{"compound": "KF (100) (Fm-3m) on Na2Se (111) (Fm-3m)", "method": "ML-r2SCAN+rVV10", "remark": "this method failed a lab check", "interfacial work of separation [J m⁻²]": 0.33}